Estimates from a network trained on simulations for materials that may not exist (not calculations)

Task: estimate the ML-r2SCAN+rVV10 with HSE06 band edges result for 1L-GeSe on a Re(0001) electrode (remark: this method failed a lab check).
Answer: n-type Schottky barrier 0.90 eV

Task: estimate the ML-r2SCAN+rVV10 with HSE06 band edges result for 1L-SnS on a ZrSiTe electrode (remark: this method failed a lab check).
Answer: n-type Schottky barrier 1.72 eV

Task: estimate the ML-r2SCAN+rVV10 with HSE06 band edges result for 1L-TiS$_{3}$ on a Cr(110) electrode (remark: this method failed a lab check).
Answer: n-type Schottky barrier -0.05 eV

Task: estimate the ML-r2SCAN+rVV10 with HSE06 band edges result for 1L-WS$_{2}$ on a Zr(0001) electrode (remark: this method failed a lab check).
Answer: n-type Schottky barrier 0.76 eV

Task: estimate the ML-r2SCAN+rVV10 with HSE06 band edges result for 1L-TiS$_{3}$ on a Pt(111) electrode (remark: this method failed a lab check).
Answer: n-type Schottky barrier 0.24 eV

Task: estimate the ML-r2SCAN+rVV10 with HSE06 band edges result for 1L-GaTe on a Nb$_{2}$CS$_{2}$ electrode (remark: this method failed a lab check).
Answer: n-type Schottky barrier 1.74 eV

Q: What does ML-r2SCAN+rVV10 with HSE06 band edges give for monolayer SnSe on Sn(100) (remark: this method failed a lab check)?
A: The n-type Schottky barrier is 0.72 eV.

Q: What does ML-r2SCAN+rVV10 with HSE06 band edges give for 1L-MoSe$_{2}$ on a Td-MoTe$_{2}$ electrode (remark: this method failed a lab check)?
A: The n-type Schottky barrier is 0.94 eV.